Approximate values: calculated results with some random noise added.

Entry for a vertical GaSe/PtO<sub>2</sub> heterostructure of monolayers (remark: this method failed a lab check: barrier for holes): approximate r2SCAN+rVV10 with HSE06 band edges valence-band edge of PtO<sub>2</sub> above that of GaSe = -2.11 eV.
For a vertical WTe<sub>2</sub>/Mo<sub>0.25</sub>W<sub>0.75</sub>Te<sub>2</sub> heterostructure of monolayers (remark: this method failed a lab check: barrier for holes), the approximate r2SCAN+rVV10 with HSE06 band edges valence-band edge of Mo<sub>0.25</sub>W<sub>0.75</sub>Te<sub>2</sub> above that of WTe<sub>2</sub> is about -0.32 eV.
For reference, the approximate r2SCAN+rVV10 with HSE06 band edges valence-band edge of HfNBr above that of PbI<sub>2</sub> for a vertical PbI<sub>2</sub>/HfNBr heterostructure of monolayers (remark: this method failed a lab check: barrier for holes) is about -0.26 eV.
The value we adopt for the approximate r2SCAN+rVV10 with HSE06 band edges valence-band edge of WTe<sub>2</sub> above that of MoSeTe of a vertical MoSeTe/WTe<sub>2</sub> heterostructure of monolayers (remark: this method failed a lab check: barrier for holes) is -0.2 eV.
For the valence-band edge of Bi<sub>2</sub>Te<sub>3</sub> above that of BiOBr for a vertical BiOBr/Bi<sub>2</sub>Te<sub>3</sub> heterostructure of monolayers (remark: this method failed a lab check: barrier for holes), the approximate r2SCAN+rVV10 with HSE06 band edges value is 2.94 eV.
If approximate r2SCAN+rVV10 with HSE06 band edges is used for a vertical SnS<sub>2</sub>/ZrNCl heterostructure of monolayers (remark: this method failed a lab check: barrier for holes), the resulting valence-band edge of ZrNCl above that of SnS<sub>2</sub> is 0.07 eV.
Q: What is the approximate r2SCAN+rVV10 with HSE06 band edges valence-band edge of WTe<sub>2</sub> above that of GaSe for GaSe on WTe2 (remark: this method failed a lab check: barrier for holes)? A: 1.2 eV.
We report the approximate r2SCAN+rVV10 with HSE06 band edges valence-band edge of HfS<sub>2</sub> above that of HfNI for HfNI on HfS2 (remark: this method failed a lab check: barrier for holes) as -1.97 eV.
Here the valence-band edge of HfS<sub>3</sub> above that of BN for a vertical BN/HfS<sub>3</sub> heterostructure of monolayers (remark: this method failed a lab check: barrier for holes) is given by approximate r2SCAN+rVV10 with HSE06 band edges as about 0.45 eV.
In the case of a vertical SnSe/MoS<sub>2</sub> heterostructure of monolayers (remark: this method failed a lab check: barrier for holes), the valence-band edge of MoS<sub>2</sub> above that of SnSe from approximate r2SCAN+rVV10 with HSE06 band edges is -1.40 eV.
In approximate r2SCAN+rVV10 with HSE06 band edges, the valence-band edge of PtSe<sub>2</sub> above that of Mo<sub>0.5</sub>W<sub>0.5</sub>S<sub>2</sub> associated with a vertical Mo<sub>0.5</sub>W<sub>0.5</sub>S<sub>2</sub>/PtSe<sub>2</sub> heterostructure of monolayers (remark: this method failed a lab check: barrier for holes) is -0.15 eV.
